Source of all values: a machine-learned model estimating the named method's output, not calculations or measurements. Some random noise has been added.

According to ML-estimated HSE06, the attachment energy (one extra neutral interstitial joining a neutral cluster, positive if bound) for a vacancy whose nearest neighbours include one Te in silicon with a single Pt interstitial attached equals 4.28 eV.
Q: What is the ML-estimated HSE06 stepwise interstitial binding energy for Ge (Fd-3m) containing one O atom in an interstitial position attached to a vacancy with four Sn on neighbouring lattice sites (remark: all defects neutral)? A: 1.46 eV.
Checked the ML-estimated HSE06 trap binding energy (last interstitial only, all species neutral, positive if trapped) for the complex formed when the Zn_i defect joins the PV cluster in Si and got 5.45 eV.
The ML-estimated HSE06 prediction for the interstitial trapping energy of a single N interstitial attached to the Be4V complex in Ge (Fd-3m) (remark: all defects neutral) is about 4.7 eV.
Within ML-estimated HSE06, the total cluster binding energy for the vacancy-centred N3GeV cluster in Si (Fd-3m) (remark: all defects neutral) comes to 7.7 eV.
For As on the Si sublattice as a nearest neighbour of an interstitial O atom in SiGe, ordered as zinc blende (the real alloy is random), the pair binding energy (neutral charge states, negative if unbound) expected from ML-estimated HSE06 is 0.7 eV.
Note on germanium containing a single S interstitial attached to the dopant-decorated vacancy C4V: incremental binding energy (separate cluster and interstitial minus the combined complex, all neutral) with ML-estimated HSE06 is about 3.22 eV.
For reference, the ML-estimated HSE06 trap binding energy (last interstitial only, all species neutral, positive if trapped) for a single Hf interstitial added to the vacancy-dopant cluster MgV in Si (Fd-3m) is 3.3 eV.
In the case of the Ni_Ge substitutional defect immediately neighbouring Au on a host lattice site in germanium, the pair binding energy (energy of the isolated neutral defects minus that of the neutral pair) from ML-estimated HSE06 is about 0.21 eV.
ML-estimated HSE06 | the dopant-decorated vacancy In3SV in Si (Fd-3m) | total association energy (energy released when the vacancy and all dopants come together, all species neutral) | 7.6 eV
Estimated attachment energy (one extra neutral interstitial joining a neutral cluster, positive if bound) for an interstitial Nb atom added to a complex of one vacancy and one P on adjoining lattice sites in Si (ML-estimated HSE06): 3.14 eV.
For reference, the ML-estimated HSE06 neutral-state binding energy for the nearest-neighbour configuration of a single H interstitial and the Be_Si substitutional defect in SiGe (F-43m) is about 2.2 eV.
